# Predictions of a model fitted to DFT for possibly hypothetical materials

ML-DFT (r2SCAN) run on amorphous titanium-copper-boron (55 at.% Ti, 25 at.% Cu and 20 at.% B) (remark: a learned potential made the glass; the modulus is about 15% above a fully relaxed glass's) finished: modulus of elasticity = 125 GPa
ML-r2SCAN+rVV10 run on amorphous Te-Al-Nb-O (cation ratio Te:Al:Nb = 50:37:13) (remark: a learned potential made the glass) finished: modulus of elasticity = 64 GPa
ML-r2SCAN+rVV10 run on amorphous Ga19.1Ca17.3Zr4.4Y3.6O46.1N9.4 (remark: a learned potential made the glass) finished: modulus of elasticity = 95 GPa
ML-r2SCAN+rVV10 run on amorphous Ta-La-Ba-Nb-O (cation ratio Ta:La:Ba:Nb = 55:19:13:13) (remark: a learned potential made the glass) finished: modulus of elasticity = 75 GPa